A fitted model's guesses for real and hypothetical materials (not first-principles results)

ML-r²SCAN gives LaEuO3 (#189) an electron effective mass of 12.9 mₑ.

ML-r²SCAN predicts that Mg4Hg2CdGa (#140) has a predicted energy gap of 0.00 eV.

ML-r2SCAN+rVV10 gives V2O3(SeO4)2 (C2/c) a hole mass of 6.3 mₑ.

ML-r2SCAN+D3 gives a-Te51As44Se5 (remark: a learned potential made the glass) a ΔE_form of 0.11 eV/atom.

ML-r2SCAN+rVV10 predicts that K4(NO3)2·3H2O (#15) has a bulk modulus of 25.4 GPa.

ML-r²SCAN predicts that a-Al0.62Si0.23Ti0.15O1.21N0.32 (remark: a learned potential made the glass) has a predicted bandgap energy with band tails included of 2.37 eV.

ML-r2SCAN+rVV10 gives the Sn–Ba antisite pair in BaSn2P2 (#166) (charge: 0) a formation energy of a pair of neighbouring anti-site defects of 1.60 eV.

ML-r2SCAN on a learned potential's paths gives oxygen vacancy diffusion in Zn2ZrO4 (#95) (ion charge: -2, path: the easiest) a migration energy of 0.82 eV.